Q: What does ML-HSE06 hybrid DFT give for Ba<sub>2</sub>Al<sub>2</sub>NiPt<sub>2</sub>F<sub>16</sub> in P-1?
A: The electronic part of the relative permittivity (ε<sub>el</sub>) is 2.43.